{"formula": "cubic Na7O2(PO4)", "sg": "#198", "case": "(100) face", "xc": "ML-PBEsol", "valence band maximum below the vacuum level [eV]": 3.1}
{"formula": "rhombohedral ordered MgHf0.5Zr0.5N2", "sg": "#166", "xc": "ML-r²SCAN", "mh* [m0]": 0.8}
{"formula": "YAs on Ga2AsSb(110)", "xc": "ML-r²SCAN", "energy per unit interface area [J/m^2]": 0.7}
{"formula": "cubic Li2ZnHfO4", "sg": "#217", "xc": "ML-r²SCAN", "me* [m0]": 0.5}
{"formula": "melt-quenched amorphous Si0.13S0.87", "xc": "an ML model of a learned potential", "density (d) [g/cm³]": 1.8}
{"formula": "monoclinic ordered Cd0.5Zn0.5Te0.25Se0.75", "sg": "#5", "case": "Na-for-Cd substitution", "xc": "an ML model of the study of a defect (r²SCAN+rVV10, against HSE06's band edges, with one trapped carrier's self-interaction removed)", "remark": "further charges may be stable", "defect formation energy for a midgap Fermi level, minimized over the allowed atomic chemical potentials [eV]": 0.6}
{"formula": "fcc Ag(100)/rhombohedral Ca2PI(10-14) Schottky contact", "xc": "ML-r²SCAN+rVV10 with HSE06 band edges", "remark": "this method failed a lab check", "n-type barrier height [eV]": 0.8}
{"formula": "trigonal Na3LaAs2", "sg": "#164", "case": "Na vacancy migration, ion charge: 3, path: the easiest", "xc": "ML-HSE06 on a learned potential's paths", "diffusion barrier [eV]": 0.4}
{"formula": "Cu3S2O6I2 (2L)", "xc": "ML-r²SCAN+rVV10", "remark": "this method failed a lab check", "W_sep [J/m^2]": 0.25}
{"formula": "trigonal BaBiO2F", "sg": "#143", "case": "F-site vacancy, in the growth limit that most favours this defect", "xc": "ML-r²SCAN with HSE06 band edges", "remark": "further charges may be stable", "defect formation energy E^f for a mid-gap Fermi level [eV]": 0.1}
{"formula": "cubic TiRu(100)/SiO2(100) [P41212] Schottky contact", "xc": "ML-r²SCAN+rVV10 with HSE06 band edges", "remark": "this method failed a lab check", "n-type barrier height [eV]": 2.7}
{"formula": "Ba3GeO5", "sg": "P4/ncc", "case": "Ge vacancy", "xc": "ML-r²SCAN with HSE06 band edges", "remark": "further charges may be stable", "(+1/0) level relative to the valence band maximum [eV]": 0.9}
{"formula": "melt-quenched amorphous germanium niobium oxynitride (Nb/(Ge+Nb) = 0.46, N/(N+O) = 0.15)", "xc": "ML-r²SCAN with HSE06's shift", "remark": "a learned potential made the glass; this method failed a lab check", "estimated Tauc optical gap [eV]": 3.8}
{"formula": "orthorhombic Zn2GaPS2", "sg": "#36", "case": "S antisite on the P site", "xc": "ML-HSE06", "remark": "further charges may be stable", "(+1/0) level relative to the valence band maximum [eV]": 2.7}
{"formula": "YAl2Ge2", "sg": "P-4", "xc": "ML-PBEsol", "ρ(300 K) [μΩ·cm]": 25}
{"formula": "tetragonal La2RuZnC", "sg": "#123", "xc": "ML-r²SCAN", "plasma energy ħω_p [eV]": 3.9}